About these data: all values are estimated by a machine-learned model of the named method and are neither calculated nor measured. Some random noise has been added.

With the surrogate HSE06 functional, the pair stabilization energy (energy saved by combining two neutral defects into a neutral complex) for La substituting for Al directly beside Hf on the Al sublattice in AlAs (F-43m) works out to about 0.3 eV.
For reference, the surrogate HSE06 defect-pair binding energy (all species neutral, positive for attraction) for the In-on-Sn substitution directly beside the P-on-O substitution in SnO2 is 1.1 eV.
We report the surrogate HSE06 neutral binding energy (referenced to the two isolated neutral defects, positive if pairing is favoured) for the 1NN complex of the Ti-on-Mo substitution with the Mn adatom in monolayer MoS2 as about 2.4 eV.
Within the surrogate HSE06 approximation, the neutral-pair binding energy for a single Ge atom replacing Ga adjacent to interstitial B in zinc-blende GaAs takes the value 0.6 eV.
Using surrogate HSE06, we find that the pair binding energy (neutral charge states, negative if unbound) for substitutional Se on the O site and a single Au atom replacing Sn side by side in rutile SnO2 is about 1.17 eV.
Density functional theory with surrogate HSE06 puts the pairing energy (isolated neutral defects minus neutral pair, positive if bound) for the nearest-neighbour configuration of the Fe interstitial and Pt at an interstitial site in fluorite CeO2 at about 0.8 eV.
Note on a single Hf interstitial in the first coordination shell of Sb at a site normally held by N in BN (P63/mmc): pairing energy (isolated neutral defects minus neutral pair, positive if bound) with surrogate HSE06 is 1.1 eV.
According to surrogate HSE06, the neutral-pair binding energy (positive when the pair is more stable than its separate neutral parts) for the nearest-neighbour pair of the Y-on-Cd substitution and the Ag interstitial in CdTe (F-43m) equals 0.56 eV.
According to surrogate HSE06, the complex binding energy (sum of the two neutral formation energies minus that of the neutral pair) for one Sc atom in place of a host W atom immediately neighbouring a single Nb adatom in monolayer WS2 equals about 1.4 eV.
